ML-r²SCAN with HSE06 band edges gives a Zr2Si/SiGe(110) Schottky junction (remark: this method failed a lab check) an electron barrier of 0.6 eV.
ML-r²SCAN with HSE06 band edges predicts that WIr on ZnSe(001) (remark: this method failed a lab check) has an electron barrier of 1.5 eV.
ML-r²SCAN with HSE06 band edges predicts that a NbIr/AlN(10-10) Schottky junction (remark: this method failed a lab check) has an electron barrier of 2.8 eV.
ML-r²SCAN with HSE06 band edges gives a Ni3Sn4/ZnO(000-1) Schottky junction (remark: this method failed a lab check) an electron barrier of 0.2 eV.
ML-r²SCAN with HSE06 band edges predicts that ZrIr3 on GaN(10-10) (remark: this method failed a lab check) has an electron barrier of 1.2 eV.
ML-r²SCAN with HSE06 band edges gives a Ta2Co/AlGaAs2(110) Schottky junction (remark: this method failed a lab check) an electron barrier of 0.8 eV.
ML-r²SCAN with HSE06 band edges predicts that MgRh on 6H-SiC(000-1) (remark: this method failed a lab check) has an electron barrier of 1.5 eV.
ML-r²SCAN with HSE06 band edges gives a WB2/AlGaAs2(001) Schottky junction (remark: this method failed a lab check) an electron barrier of 0.8 eV.